Machine-learning estimates, not calculations

Fd-3m CoAl2O4(100) on P21/c NdS2(100)
functional: ML-r2SCAN+rVV10
work of separation: 1.77 J/m²

cubic LaRu2(100) grown on face-centered cubic aluminum(111)
functional: ML-r2SCAN+rVV10
work of separation: 3.62 J/m²

magnesium(0001)/lead tungstate (001) (scheelite type) interface
functional: ML-r2SCAN+rVV10
remark: this method failed a lab check: a work of adhesion's change between two substrates
work of separation: 0.77 J/m²

CaCu5-type YCo5(10-10) grown on 3C-Ag(100)
functional: ML-r2SCAN+rVV10
work of separation: 2.69 J/m²

tetragonal Y2BiO2(103) grown on rhombohedral copper gallium oxide (01-12)
functional: ML-r2SCAN+rVV10
remark: this method failed a lab check: work of separation
work of separation: 1.06 J/m²

MgCu2-type ScNi2(110) grown on cubic trimolybdenum silicide (110)
functional: ML-r2SCAN+rVV10
work of separation: 5.77 J/m²

cubic zirconium dodecaboride (100) grown on cubic LaNi2(100)
functional: ML-r2SCAN+rVV10
work of separation: 3.95 J/m²

inverse perovskite Ti3AlN(110) grown on tetragonal InGaAs2(112) [zincblende (110)]
functional: ML-r2SCAN+rVV10
remark: this method failed a lab check: work of separation
work of separation: 3.19 J/m²

Re(0001) on YAlO3(010) (orthorhombic perovskite structure)
functional: ML-r2SCAN+rVV10
remark: this method failed a lab check: a work of adhesion's change between two substrates
work of separation: 2.03 J/m²

Fm-3m Rh(100) on P6/mmm ZrB2(11-20)
functional: ML-r2SCAN+rVV10
work of separation: 5.31 J/m²

hexagonal gallium nitride (10-10) grown on orthorhombic CsCuO(100)
functional: ML-r2SCAN+rVV10
work of separation: 0.97 J/m²

cubic YIr2(111) grown on L12 NbRh3(100)
functional: ML-r2SCAN+rVV10
work of separation: 4.08 J/m²

rhombohedral Ti5Al2C3(0001) grown on B3 beryllium telluride (111)A
functional: ML-r2SCAN+rVV10
remark: this method failed a lab check: work of separation
work of separation: 2.6 J/m²

cubic SrTl(110) grown on face-centered cubic gold(100)
functional: ML-r2SCAN+rVV10
work of separation: 2.31 J/m²

cubic HoTl(110) grown on tetragonal chromium dioxide (110)
functional: ML-r2SCAN+rVV10
work of separation: 3.55 J/m²

cubic LaPb3(100) grown on CsCl-type TbMg(100)
functional: ML-r2SCAN+rVV10
work of separation: 2.1 J/m²